Estimates from a network trained on simulations for materials that may not exist:

Q: What does ML-DFT-r2SCAN give for orthorhombic La₄O₄S₃ in Amm2, orthorhombic?
A: The static dielectric constant ε_0 is 17.7.

Q: What does ML-r2SCAN+U and HSE06 give for rhombohedral CaMn(GaO₃)₂ in R3̄, rhombohedral?
A: The static dielectric constant ε_0 is 12.1.

Q: What does ML-r2SCAN+U and HSE06 give for tetragonal FeGaAlO₄ in P4₁, tetragonal?
A: The static dielectric constant ε_0 is 10.1.

Task: estimate the ML-DFT-r2SCAN result for Ag2Mg2Si2O7 in P-31m.
Answer: static dielectric constant ε_0 9.2